Surrogate-model predictions for materials that may not exist (not simulated directly)

We ran ML-GGA-PBEsol on the (110) surface of NaRb7(O2)8 in I4mm and found that its E_surf is 0.15 J/m².